Properties predicted by machine learning for possibly hypothetical materials (not calculations)

ML-r2SCAN meta-GGA gives hexagonal AgNi3 (space group P6_3/mmc, #194) a visible light transmission (VLT) through a 10 nm film of 25.9 %. ML-r2SCAN meta-GGA predicts that tetragonal Co3CuPt9Se3 (space group I-42m, #121) has an ω_p,max of 3.21 eV. ML-r²SCAN+rVV10 gives orthorhombic Ba10Zn3Cu (space group Fmmm, #69) a saturation magnetisation μ_0M_s of 0.013 T. ML-r²SCAN+rVV10 and r²SCAN gives monoclinic SnGeS2 (space group C2, #5) a largest thickness-shear coupling k² of 18.5 %. ML-r²SCAN shifted to the HSE06 gap predicts that hexagonal Sr4Ta2O9 (space group P6_3/m, #176) has an estimated onset–gap separation (E_onset − E_gap) of 0.179 eV. ML-r2SCAN meta-GGA gives hexagonal MnMg3 (space group P6_3/mmc, #194) a spin polarization P of the electric current of 40 %. ML-r2SCAN meta-GGA predicts that rhombohedral SrCa2Ta2O8 (space group R-3, #148) (at 300 K) has a frequency below which phonons contribute 50% of κ_L of 52.4 1/cm. ML-HSE06 hybrid DFT gives triclinic Ca2Sc4Mn2Si2TeS13 (space group P-1, #2) a birefringence δ of 0.115.